Task: estimate the ML-r²SCAN+rVV10 with HSE06 band edges result for a tetragonal Hf3Te2(001)/rhombohedral MgAl2Se4(0001) stack (remark: this method failed a lab check).
Answer: electron barrier 0.76 eV

Q: What does ML-r²SCAN+rVV10 with HSE06 band edges give for a cubic CoSi2(110)/hexagonal MoS2(0001) stack (remark: this method failed a lab check)?
A: The electron barrier is 0.64 eV.

Q: What does ML-r²SCAN+rVV10 with HSE06 band edges give for Pnma TiSi(001) on I-43d Bi4Si3O12(110) (remark: this method failed a lab check)?
A: The electron barrier is 1.94 eV.

Task: estimate the ML-r²SCAN+rVV10 with HSE06 band edges result for I4/mcm Hf2Si(211) on Fm-3m Li3Sb(111) (remark: this method failed a lab check).
Answer: electron barrier 0.40 eV

Q: What does ML-r²SCAN+rVV10 with HSE06 band edges give for a cubic LaRu2(110)/orthorhombic CaSO4(010) stack (remark: this method failed a lab check)?
A: The electron barrier is 2.75 eV.

Q: What does ML-r²SCAN+rVV10 with HSE06 band edges give for an orthorhombic Zr3AlN(001)/triclinic HfZrO4(001) [baddeleyite (001)] stack (remark: this method failed a lab check)?
A: The electron barrier is 0.91 eV.

Task: estimate the ML-r²SCAN+rVV10 with HSE06 band edges result for a cubic VN(100)/orthorhombic As2O5(100) stack (remark: this method failed a lab check).
Answer: electron barrier 0.15 eV

Task: estimate the ML-r²SCAN+rVV10 with HSE06 band edges result for P213 PtAl(111) on Fm-3m CaS(100) (remark: this method failed a lab check).
Answer: electron barrier 1.15 eV

Task: estimate the ML-r²SCAN+rVV10 with HSE06 band edges result for R-3m Sb(0001) on Cmce Ba5Sb4(001) (remark: this method failed a lab check).
Answer: electron barrier 0.56 eV

Task: estimate the ML-r²SCAN+rVV10 with HSE06 band edges result for a cubic HfN(100)/SiO2(101) [P41212] stack (remark: this method failed a lab check).
Answer: electron barrier 2.42 eV

Task: estimate the ML-r²SCAN+rVV10 with HSE06 band edges result for a hexagonal Nb2AlC(0001)/cubic SrO(100) stack, coincidence cell 2 (remark: this method failed a lab check).
Answer: electron barrier 0.92 eV

Q: What does ML-r²SCAN+rVV10 with HSE06 band edges give for a tetragonal Pt2Si(101)/tetragonal BaAu2O4(110) stack (remark: this method failed a lab check)?
A: The electron barrier is 1.39 eV.

Q: What does ML-r²SCAN+rVV10 with HSE06 band edges give for a β-Ta2N(10-10)/trigonal SiO2(01-11) stack (remark: this method failed a lab check)?
A: The electron barrier is 2.73 eV.

Q: What does ML-r²SCAN+rVV10 with HSE06 band edges give for a tetragonal Zr3Te(100)/orthorhombic AlInN2(010) [wurtzite (10-10)] stack (remark: this method failed a lab check)?
A: The electron barrier is 0.38 eV.

Task: estimate the ML-r²SCAN+rVV10 with HSE06 band edges result for an orthorhombic NiSi(001)/orthorhombic Rb2Se3(110) stack (remark: this method failed a lab check).
Answer: electron barrier 0.79 eV

Task: estimate the ML-r²SCAN+rVV10 with HSE06 band edges result for a cubic PtSn2(110)/B1 CdO(100) stack (remark: this method failed a lab check).
Answer: electron barrier -0.85 eV

Task: estimate the ML-r²SCAN+rVV10 with HSE06 band edges result for a cubic NbC(100)/cubic Ar(100) stack (remark: this method failed a lab check).
Answer: electron barrier 2.73 eV

Task: estimate the ML-r²SCAN+rVV10 with HSE06 band edges result for a tetragonal YSi2(101)/tetragonal AlGaAs2(100) [zincblende (110)] stack, coincidence cell 2 (remark: this method failed a lab check).
Answer: electron barrier 0.99 eV

Q: What does ML-r²SCAN+rVV10 with HSE06 band edges give for a trigonal PtSe2(0001)/orthorhombic YF3(010) stack (remark: this method failed a lab check)?
A: The electron barrier is 4.36 eV.

Task: estimate the ML-r²SCAN+rVV10 with HSE06 band edges result for a hexagonal YSi2(10-11)/α-GaF3(01-12) stack (remark: this method failed a lab check).
Answer: electron barrier 0.96 eV

Q: What does ML-r²SCAN+rVV10 with HSE06 band edges give for a body-centered cubic Ta(110)/rhombohedral NaYS2(0001) stack (remark: this method failed a lab check)?
A: The electron barrier is 1.75 eV.

Q: What does ML-r²SCAN+rVV10 with HSE06 band edges give for an orthorhombic YSi(111)/hexagonal BN(0001) stack, coincidence cell 2 (remark: this method failed a lab check)?
A: The electron barrier is 1.90 eV.

Task: estimate the ML-r²SCAN+rVV10 with HSE06 band edges result for a hexagonal TaB2(0001)/rhombohedral CaPtF6(01-12) stack (remark: this method failed a lab check).
Answer: electron barrier 1.44 eV

Task: estimate the ML-r²SCAN+rVV10 with HSE06 band edges result for a face-centered cubic Rh(100)/rhombohedral InF3(11-20) stack (remark: this method failed a lab check).
Answer: electron barrier 1.38 eV